A fitted model's guesses for known or invented materials

At the ML-r²SCAN on a learned potential's paths level, N vacancy (V_N) diffusion in Hf2ZrN (space group P63/mmc) (path: the easiest) shows an E_mig of 2.79 eV.
At the ML-r²SCAN on a learned potential's paths level, Ni migration by the interstitial mechanism in Ca8NiIn2 (space group C2/m) (path: the easiest) shows an E_mig of 0.58 eV.
According to ML-r²SCAN on a learned potential's paths, Sc vacancy (V_Sc) diffusion in Sc2Si2O7 (space group P-1) (ion charge: 3, path: the easiest) has an E_mig of 2.25 eV.
According to ML-r²SCAN on a learned potential's paths, S vacancy (V_S) diffusion in BaSO4 (space group P21/m) (ion charge: 1, path: the easiest) has an E_mig of 1.43 eV.
According to ML-r²SCAN on a learned potential's paths, interstitial Al diffusion in ReAl3 (space group I4/mmm) (path: the easiest) has an E_mig of 0.64 eV.
According to ML-r²SCAN on a learned potential's paths, interstitial C diffusion in YFeC2 (space group P21/m) (path: the easiest) has an E_mig of 0.97 eV.
At the ML-r²SCAN on a learned potential's paths level, Al vacancy (V_Al) diffusion in AlNbO4 (space group C2/m) (ion charge: 3, path: the easiest) shows an E_mig of 1.86 eV.
At the ML-r²SCAN+rVV10 on a learned potential's paths level, Rb vacancy (V_Rb) diffusion in RbBiTe2 (space group R-3m) (ion charge: 1, path: the easiest) shows an E_mig of 0.75 eV.
According to ML-r²SCAN on a learned potential's paths, Tl vacancy (V_Tl) diffusion in TlAgNpS3 (space group P1) (ion charge: 1, path: the easiest) has an E_mig of 0.70 eV.
At the ML-r²SCAN on a learned potential's paths level, Na migration by the interstitial mechanism in NaInO2 (space group R-3m) (charge: 1, path: the easiest) shows an E_mig of 0.33 eV.
At the ML-r²SCAN on a learned potential's paths level, Y vacancy (V_Y) diffusion in Y3Sc5O12 (space group Ia-3d) (ion charge: 3, path: the easiest) shows an E_mig of 2.58 eV.
At the ML-r²SCAN on a learned potential's paths level, Zr vacancy (V_Zr) diffusion in Cs2ZrO3 (space group Cmcm) (ion charge: 2, path: the easiest) shows an E_mig of 1.93 eV.
According to ML-r²SCAN on a learned potential's paths, O migration by the interstitial mechanism in NbIn2GaO4 (space group I4/mmm) (path: the easiest) has an E_mig of 0.88 eV.
At the ML-r²SCAN on a learned potential's paths level, O vacancy (V_O) diffusion in CsHB2P2O9 (space group P21/c) (ion charge: -2, path: the easiest) shows an E_mig of 0.85 eV.
According to ML-r²SCAN on a learned potential's paths, Sr vacancy (V_Sr) diffusion in SrCu2O3 (space group Cmmm) (ion charge: 2, path: the easiest) has an E_mig of 2.59 eV.
According to ML-r²SCAN on a learned potential's paths, interstitial Mg diffusion in MgBi2O6 (space group P-31m) (ion charge: 2, path: the easiest) has an E_mig of 1.41 eV.